README: all listed values are machine-learned estimates of what the stated method would give and should not be cited as calculations or measurements. Some random noise has been added.

The ML-estimated r2SCAN value of the bulk-to-interface segregation energy for an interstitial Ni atom at the CoSi2/Si(110) interface (remark: an idealized interface) is about -1.6 eV.
Going by ML-estimated r2SCAN, the dopant segregation energy (positive if the dopant prefers the semiconductor interior to every interface site) for the ScP/Si(001) heterointerface hosting the B_Si substitutional defect (remark: an idealized interface) should be -0.6 eV.
The ML-estimated r2SCAN value of the segregation energy (negative when the best interface site is more stable than a site inside the semiconductor) for the Y/Si(111) interface with the As-on-Si substitution (remark: an idealized interface) is -2.5 eV.
Our ML-estimated r2SCAN estimate of the segregation energy for an interstitial Mn atom located at the Si(001)/Cr boundary (remark: an idealized interface) is -2.10 eV.
In this work, the segregation energy per atom (most stable interface position minus a position inside the semiconductor) for In on a host lattice site placed at the TiSi (FeB type)-on-Ge(110) interface (remark: an idealized interface) at the ML-estimated r2SCAN level is -1.16 eV.
With exchange and correlation described by ML-estimated r2SCAN, the segregation energy per dopant atom for a single Pd interstitial at the plane of contact between PdGe and Si(111) (remark: an idealized interface) is -1.60 eV.
For the solute segregation energy (energy with the dopant at its preferred interface site less that with it in the semiconductor) for N substituting for Si at the boundary between Si(001) and a film of PdGe (remark: an idealized interface), the ML-estimated r2SCAN value is -1.8 eV.
The ML-estimated r2SCAN value of the segregation energy (final minus initial energy as the dopant leaves the semiconductor interior for the best interface site) for a single Se atom replacing Ge at the plane of contact between ZrSi and Ge(001) (remark: an idealized interface) is -2.6 eV.
Within the ML-estimated r2SCAN approximation, the interface segregation energy (referenced to the dopant inside the semiconductor, negative if the best interface site attracts it) for one Cr atom in an interstitial position at the interface that Si(001) forms with Ca5Ge3 (relaxed from COD 1525750) (remark: an idealized interface) takes the value -1.4 eV.
With exchange and correlation described by ML-estimated r2SCAN, the segregation energy (minimum dopant energy over interface sites minus its energy within the semiconductor) for an interface between Cr and SiGe(110) containing interstitial Zr (remark: an idealized interface) is about -2.2 eV.
Q: What is the ML-estimated r2SCAN interface segregation energy (referenced to the dopant inside the semiconductor, negative if the best interface site attracts it) for a substitutional Bi atom at the interface that Si(001) forms with amorphous Hf0.6Mg0.4O1.6 (remark: an idealized interface; a learned potential made the glass)? A: about -0.9 eV.
